Neural-network predictions for materials that may not exist (not first-principles results).

We ran ML-r2SCAN on a neutral missing Mn atom in MnIn (P4/mmm) (Mn-rich regime) and found that its defect formation enthalpy ΔH<sub>f</sub> is 0.54 eV.